Estimates, from a fitted model

# ML-estimated bulk modulus [GPa]; ML-estimated thermal conductivity k [W m⁻¹ K⁻¹]; ML-estimated formation enthalpy [eV atom⁻¹]; ML-estimated Debye temperature θ_D [K]
Y₂Te₀.₄O₁.₆S: 100, 4.14, -3.33, 367
AlCrWO6: 200, 5.5, -2.57, 628
CaMg7O12: 136, 5.1, -2.53, 732
SmF₂ (samarium fluoride): 79, 5.3, -3.92, 317
NdLu₁₅Ge₉B₁₂: 116, 15.0, -0.80, 372
intermetallic NiPt₃: 256, 61, -0.05, 284
Co₈₅Ge₁₅ (cobalt germanide): 179, 27.3, -0.07, 411
Mg0.99Mn0.01O2H2: 40.8, 15.7, -1.92, 576
Sb₂PdSn: 71, 18.0, -0.36, 210
Na₂TiZn₂SiO₇: 84, 1.99, -2.55, 460
SBr₂O: 7.3, 1.10, -0.46, 122
TeGa3 (Pm-3m): 47.1, 21.9, -0.18, 217
Ag₀.₆₉Ge₀.₃₁ (silver germanide): 93, 32.2, 0.06, 217
BaCl (barium chloride): 31.2, 27.0, -2.28, 185
TbFeS₃ (terbium iron sulfide): 82, 1.71, -1.46, 308
intermetallic IrCu (Fm3̄m, cubic): 234, 51, 0.09, 327